Approximate values from a learned model for real and hypothetical materials (not first-principles results)

Calculations on the Mg0.5625Zn0.4375Te/CdTe heterojunction, (001) orientation, at the in-plane lattice constant of MgS0.125Se0.0625Te0.8125 with ML-HSE06 with spin–orbit coupling yield an estimated first layer's gap of 2.45 eV.